- solid solution of tellurium in copper at a temperature of 850 K: ML-r2SCAN grain-boundary segregation free energy ΔG_seg -0.92 eV